A neutral tellurium vacancy defect (Vac_Te) in tetragonal AgBa₂InTe₄ (space group I-42m, no. 121) (Te-rich) was studied in ML-r2SCAN+rVV10, where its defect formation energy equals 2.1 eV.
Within ML-r2SCAN+rVV10, a neutral bismuth vacancy defect (Vac_Bi) in monoclinic BiScSe₂ (space group C2/c, no. 15) (Bi-rich) is found to have a defect formation energy of 0.3 eV.
A neutral oxygen vacancy defect (Vac_O) in triclinic C₆H₁₆Cl₄N₂O₄Pd (space group P-1, no. 2) (O-rich) was studied in ML-r2SCAN+rVV10, where its defect formation energy equals 2.4 eV.
Within ML-r2SCAN meta-GGA, a neutral O vacancy in NdTiO2 (space group I4/mmm) (O-rich) is found to have a defect formation energy of 6.4 eV.
A neutral C vacancy in Y9P2C3 (space group Pmmn) (C-rich) was studied in ML-r2SCAN meta-GGA, where its defect formation energy equals 1.6 eV.
Within ML-r2SCAN meta-GGA, a neutral oxygen vacancy defect (Va_O) in triclinic BaV₂O₆ (space group P-1, no. 2) (O-rich) is found to have a defect formation energy of 3.0 eV.
A neutral Cu vacancy in Cu2SnTe3 (space group Imm2) (Cu-rich) was studied in ML-r2SCAN meta-GGA, where its defect formation energy equals 0.1 eV.
A neutral gold vacancy defect (Vac_Au) in orthorhombic SrEuAuB₃ (space group Fmmm, no. 69) (Au-rich) was studied in ML-r2SCAN meta-GGA, where its defect formation energy equals 2.0 eV.
A neutral lanthanum vacancy defect (Vac_La) in orthorhombic La₅Ag₆ (space group Cmmm, no. 65) (La-rich) was studied in ML-r2SCAN meta-GGA, where its defect formation energy equals 1.9 eV.
A neutral nitrogen vacancy defect (Vac_N) in orthorhombic Mn₂ZnN (space group Cmcm, no. 63) (N-rich) was studied in ML-r2SCANh, where its defect formation energy equals 1.9 eV.
Within ML-r2SCAN meta-GGA, a neutral nitrogen vacancy defect (Vac_N) in tetragonal CaNiYN (space group P4/nmm, no. 129) (N-rich) is found to have a defect formation energy of 3.3 eV.
Within ML-r2SCAN meta-GGA, a neutral Zr vacancy in Zr2Cu2Ta15 (space group R-3m) (Zr-rich) is found to have a defect formation energy of 3.6 eV.
A neutral magnesium vacancy defect (Vac_Mg) in orthorhombic Y₃MgIn (space group Cmcm, no. 63) (Mg-rich) was studied in ML-r2SCAN meta-GGA, where its defect formation energy equals 1.2 eV.
A neutral oxygen vacancy defect (Vac_O) in orthorhombic Tb₂CuO₄ (space group Cmce, no. 64) (O-rich) was studied in ML-r2SCAN+U, where its defect formation energy equals 3.1 eV.
Within ML-r2SCAN meta-GGA, a neutral oxygen vacancy defect (Vac_O) in rhombohedral Am₆MoO₁₂ (space group R-3, no. 148) (O-rich) is found to have a defect formation energy of 4.3 eV.
A neutral arsenic vacancy defect (Vac_As) in triclinic Mn₂AsP (space group P1, no. 1) (As-rich) was studied in ML-r2SCAN meta-GGA, where its defect formation energy equals 1.5 eV.
Within ML-r2SCAN meta-GGA, a neutral selenium vacancy defect (Vac_Se) in monoclinic Li₆Si₂Se₇ (space group C2/c, no. 15) (Se-rich) is found to have a defect formation energy of 2.2 eV.
Within ML-r2SCAN meta-GGA, a neutral tin vacancy defect (Vac_Sn) in triclinic InGa₃Sn (space group P-1, no. 2) (Sn-rich) is found to have a defect formation energy of 0.5 eV.
A neutral carbon vacancy defect (Vac_C) in orthorhombic Dy₃CS₂ (space group Immm, no. 71) (C-rich) was studied in ML-r2SCAN meta-GGA, where its defect formation energy equals 1.8 eV.
A neutral sulfur vacancy defect (Vac_S) in monoclinic Na₂ZnGeS₄ (space group Pc, no. 7) (S-rich) was studied in ML-r2SCAN+rVV10, where its defect formation energy equals 2.2 eV.
A neutral oxygen vacancy defect (Vac_O) in hexagonal K₂PbSi₃O₉ (space group P6₃/m, no. 176) (O-rich) was studied in ML-r2SCAN+U, where its defect formation energy equals 3.4 eV.
Within ML-r2SCAN meta-GGA, a neutral La vacancy in La3Co2Cu2N3 (space group I4/mmm) (La-rich) is found to have a defect formation energy of 4.1 eV.
Within ML-r2SCAN meta-GGA, a neutral calcium vacancy defect (Vac_Ca) in orthorhombic BaCaAl₄O₈ (space group Imm2, no. 44) (Ca-rich) is found to have a defect formation energy of 11.1 eV.
A neutral Zn vacancy in Ti3ZnPt2 (space group P-3m1) (Zn-rich) was studied in ML-r2SCAN meta-GGA, where its defect formation energy equals 1.3 eV.
A neutral sulfur vacancy defect (Vac_S) in cubic Al₄SiS₄ (space group Pa-3, no. 205) (S-rich) was studied in ML-r2SCAN meta-GGA, where its defect formation energy equals 3.8 eV.
A neutral sulfur vacancy defect (Vac_S) in monoclinic In₂S₅ (space group P2₁/c, no. 14) (S-rich) was studied in ML-r2SCAN+rVV10, where its defect formation energy equals 0.4 eV.
Within ML-r2SCAN meta-GGA, a neutral manganese vacancy defect (Vac_Mn) in monoclinic Mn₂Al₃Ge (space group P2₁, no. 4) (Mn-rich) is found to have a defect formation energy of 1.2 eV.
A neutral sulfur vacancy defect (Vac_S) in monoclinic Na₂Cu₂ZrS₄ (space group C2/m, no. 12) (S-rich) was studied in ML-HSE06 hybrid DFT, where its defect formation energy equals 3.0 eV.
Within ML-r2SCAN meta-GGA, a neutral tellurium vacancy defect (Vac_Te) in tetragonal Y₃GeTe₂ (space group I4/mmm, no. 139) (Te-rich) is found to have a defect formation energy of 4.1 eV.
A neutral Ge vacancy in Zr5InGe3 (space group P63/mcm) (Ge-rich) was studied in ML-r2SCAN meta-GGA, where its defect formation energy equals 3.6 eV.
Within ML-r2SCAN meta-GGA, a neutral Sb vacancy in VRh6Sb (space group P4/mmm) (Sb-rich) is found to have a defect formation energy of 3.4 eV.
Within ML-r2SCAN meta-GGA, a neutral zinc vacancy defect (Vac_Zn) in monoclinic Ti₁₂Zn₃HgBr₈ (space group C2/m, no. 12) (Zn-rich) is found to have a defect formation energy of 1.9 eV.